crystal; symmetry; functional; largest longitudinal piezoelectric charge coefficient [pC/N]
Ba2YInS5; Cmc2_1, No. 36; ML-r2SCAN+rVV10 and r2SCAN; 5.1